Q: What does ML-HSE06 on a learned potential's paths give for migration of the boron vacancy in BAs2 (space group #15) (path: the easiest)?
A: The migration barrier is 2.36 eV.

Q: What does ML-r2SCAN+D3 give for Ga0.21Se0.79 glass (remark: a learned potential made the glass)?
A: The energy of formation is -0.23 eV/atom.